Machine-learning estimates, not calculations

[ML-predicted HSE06] 3C-SiC (F-43m), first-neighbour pair formed by one Au atom in place of a host Si atom and a vacant C site (remark: shallow levels aren't counted): +1/0 charge-state transition energy above the VBM = 0.65 eV
[surrogate HSE06] zinc-blende InP, vacant In site paired with a Na interstitial (remark: shallow levels aren't counted): thermodynamic -1/-2 level above the valence band = 0.47 eV
[surrogate HSE06] Hf0.5Zr0.5O2 in hafnia's polar orthorhombic form, with Hf and Zr in alternate (001) planes, Na atom occupying a Zr site paired with Y in place of one Hf atom (remark: shallow levels aren't counted): +2/+1 level, VBM-referenced = 0.41 eV
[ML-predicted HSE06] beta-Ga2O3 (C2/m), substitutional oxygen on the gallium sublattice paired with a rhenium atom occupying a gallium site (remark: shallow levels aren't counted): thermodynamic +2/+1 level above the valence band = 2.06 eV